ML-r2SCAN meta-GGA predicts that La2ScIn2 (C2/m) has a formation energy of -0.51 eV per atom.
ML-r2SCAN meta-GGA predicts that VMo4 (R-3m) has a formation energy of -0.08 eV per atom.
ML-r2SCAN meta-GGA gives Sr₄Sc₂GaIrO₉ (Cm) a formation energy of -2.88 eV per atom.
ML-r2SCAN meta-GGA gives La₂Sc₃Si₄ (P2₁/c) a formation energy of -0.83 eV per atom.